Estimated by a model fitted to DFT

Ag on Zr's site next to interstitial Cl in monoclinic ZrO2 (P21/c) was studied in estimated HSE06 (remark: shallow levels aren't counted), where its -1/-2 level relative to the VBM equals 1.93 eV. Within estimated HSE06, a complex of a C_O substitution and a Mo_Ga substitution in beta-Ga2O3 (C2/m) is found to have a complex binding energy, C_O(0) + Mo_Ga(+1) → C_O–Mo_Ga(+1) of 0.66 eV.